| crystal | method | remark | ε(0) |
|---|---|---|---|
| a-Ta2O5-PbO (molar ratio 60:40) | ML-r2SCAN | a learned potential made the glass | 20.4 |
| non-crystalline Al–Si–O–N (22.5 at.% Al, 18.4 at.% Si, 36 at.% O and 23 at.% N) | ML-r2SCAN | a learned potential made the glass | 8.1 |
| amorphous Ti42P24Ca18B16 oxide | ML-r2SCAN | a learned potential made the glass | 12.8 |
| a-Se85Ga12In3 | ML-r2SCAN | a learned potential made the glass | 10.9 |
| amorphous Nb82Ti18 oxide | ML-r2SCAN | a learned potential made the glass | 25.6 |
| a-La2O3-ZrO2-SiO2 (molar ratio 60:25.6:14.4) | ML-r2SCAN | a learned potential made the glass | 24.3 |
| amorphous Ge16As14Se70 | ML-r2SCAN | a learned potential made the glass | 8.6 |
| amorphous Y63Sc37 oxide | ML-r2SCAN | a learned potential made the glass | 19.1 |
| amorphous Hf66W34 oxide | ML-r2SCAN | a learned potential made the glass | 14.8 |
| amorphous Zn53Ti47 oxide | ML-r2SCAN | a learned potential made the glass | 21.9 |
| a-Ga2O3-ZnO-HfO2 (molar ratio 37:49.3:13.7) | ML-r2SCAN | a learned potential made the glass | 12.9 |
| a-Se72Zr17Te11 | ML-r2SCAN | a learned potential made the glass | 16.0 |